Surrogate-model predictions

{"compound": "D0a Cu3Al(100)/orthorhombic MgB4(100) interface", "method": "ML-predicted r2SCAN+rVV10", "remark": "this method failed a lab check: work of separation", "work of separation [J/m²]": 1.8}
{"compound": "tetragonal Ni3P(100)/cubic CoSi2(110) interface", "method": "ML-predicted r2SCAN+rVV10", "work of separation [J/m²]": 3.39}
{"compound": "P4/mbm Mo3B2(110) on P63/mmc La(0001)", "method": "ML-predicted r2SCAN+rVV10", "work of separation [J/m²]": 3.4}
{"compound": "P4/mmm MnPt(001) on F-43m CdTe(100)", "method": "ML-predicted r2SCAN+rVV10", "remark": "this method failed a lab check: work of separation", "work of separation [J/m²]": 1.34}
{"compound": "P63/mmc Co(0001) on Pm-3m BaMoO3(100)", "method": "ML-predicted r2SCAN+rVV10", "work of separation [J/m²]": 2.27}
{"compound": "orthorhombic LaOS(110)/trigonal MgBr2(0001) interface", "method": "ML-predicted r2SCAN+rVV10", "work of separation [J/m²]": 0.29}
{"compound": "hexagonal NbN(10-10)/tetragonal Ca2ZnN2(001) interface", "method": "ML-predicted r2SCAN+rVV10", "remark": "this method failed a lab check: work of separation", "work of separation [J/m²]": 0.97}
{"compound": "cubic LiCl(100)/rhombohedral AgScO2(0001) interface", "method": "ML-predicted r2SCAN+rVV10", "work of separation [J/m²]": 0.56}
{"compound": "orthorhombic PtGe2(110)/tetragonal BaNb4O6(001) interface", "method": "ML-predicted r2SCAN+rVV10", "work of separation [J/m²]": 0.93}
{"compound": "P4/nmm Ta2Se(001) on P63/mmc Ho(10-11)", "method": "ML-predicted r2SCAN+rVV10", "work of separation [J/m²]": 1.64}
{"compound": "cubic GaN(110)/monoclinic Ga2Se3(010) interface", "method": "ML-predicted r2SCAN+rVV10", "work of separation [J/m²]": 0.86}
{"compound": "body-centered cubic Nb(110)/cubic ZnFe2O4(100) interface", "method": "ML-predicted r2SCAN+rVV10", "remark": "this method failed a lab check: work of separation", "work of separation [J/m²]": 3.57}